Output of a DFT surrogate for real and hypothetical materials (not first-principles results)

Dy2SnSe (I41/amd) / ML-r2SCAN+rVV10 / plasma frequency ω_p 2.31 eV
Ni(111) on LiGaO2(100) (β-NaFeO2 structure) / ML-r2SCAN+rVV10 (remark: this method failed a lab check) / work of separation W_sep 1.98 J/m2
Ba11W4O23 (P1) / ML-r²SCAN / clamped-ion dielectric permittivity ε(∞) 3.96
Br12H8F2CuP4 (P21/c) / ML-r2SCAN+rVV10 / predicted electronic band gap 1.06 eV